Neural-network predictions for possibly hypothetical materials (not calculations).

crystal & symmetry & system & theory & remark & result \\
\hline
Pd6CaSb & P4/mmm, tetragonal & - & ML-r2SCAN meta-GGA & - & formation energy per atom -0.48 eV atom⁻¹ \\
dimanganese trisulfide & P-31c, trigonal & - & ML-r2SCAN+rVV10 & - & Drude plasma energy ħΩ_p 1.90 eV \\
a-(HfO2)0.42(ZrO2)0.306(Al2O3)0.146(B2O3)0.127 & - & - & ML-r2SCAN with HSE06's shift & a learned potential made the glass; this method failed a lab check & estimated band gap energy by the Tauc method 5.45 eV \\
SrYPt4Ge4 & P4mm & - & ML-r2SCAN meta-GGA & - & estimated E_gap 0.00 eV \\
MgPa2Ca3P6 & C2/m, monoclinic & - & ML-r2SCAN and r2SCAN+rVV10 & - & electronic dielectric constant 11.1 \\
Ga2SrBa3 & Pmc21, orthorhombic & (112) face & ML-RPBE & - & ΔE_O (RPBE) -2.16 eV \\
Zn2CaN2 & I4/mcm, tetragonal & Y-on-Ca substitution (Y_Ca) & ML-r2SCAN with HSE06 band edges & further charges may be stable & transition level ε(0/+) measured from the VBM 1.77 eV \\
HfPo & P4/nmm, tetragonal & (001) face & ML-r2SCAN+D4 & - & E_surf 0.15 J m-2 \\
a-(TeO2)0.8(Nb2O5)0.111(TiO2)0.089 & - & - & ML-r2SCAN meta-GGA & a learned potential made the glass & static dielectric constant ε0 25.6 \\
Co alloyed with In (T = 700 K) & - & - & ML-r2SCAN meta-GGA & - & free energy of solute segregation to grain boundaries -0.68 eV \\
a-(SnO2)0.79(ZnO)0.11(SiO2)0.1 & - & - & ML-r2SCAN+rVV10 & a learned potential made the glass & gravimetric density 6.09 g/cc \\
a-(Ta2O5)0.282(ZrO2)0.449(HfO2)0.269 & - & - & ML-r2SCAN meta-GGA & a learned potential made the glass & static dielectric constant ε0 20.4 \\